Machine-learning estimates, not calculations

[estimated HSE06] HfO2 in Pca21, W on Hf's site next to interstitial Cu (remark: shallow levels aren't counted): transition level above valence band (0/-2) = 4.82 eV
[ML-HSE06] HZO (HfZrO₄) in No. 7, Cu–Y defect pair (Cuᵢ–Y_Zr), long-range-ordered alloy (remark: shallow levels aren't counted): transition level above valence band (0/-2) = 4.89 eV
[surrogate HSE06] zinc-blende gallium antimonide, N–Cu defect pair (NSb–CuGa) (remark: shallow levels aren't counted): transition level above valence band (0/-1) = 0.03 eV
[ML-HSE06] cubic Y2O3 in Ia-3, C on Y's site next to Ti on Y's site (remark: shallow levels aren't counted): transition level above valence band (-1/-3) = 4.61 eV
[surrogate HSE06] IGZO (InGaZnO₄) in No. 10, vacancy–Zn defect pair (VZn–ZnGa), long-range-ordered alloy (remark: shallow levels aren't counted): transition level above valence band (0/-2) = 1.62 eV
[ML-predicted HSE06] ceria (CeO₂) in No. 225, C–B defect pair (Cᵢ–B_Ce) (remark: shallow levels aren't counted): transition level above valence band (+5/+3) = 0.34 eV
[surrogate HSE06] β-gallium oxide in No. 12, Ga–F defect pair (Gaᵢ–F_O) (remark: shallow levels aren't counted): transition level above valence band (+2/0) = 3.97 eV
[surrogate HSE06] 4H-silicon carbide in No. 186, S–Cl defect pair (SC–ClC) (remark: shallow levels aren't counted): transition level above valence band (+5/+4) = 1.02 eV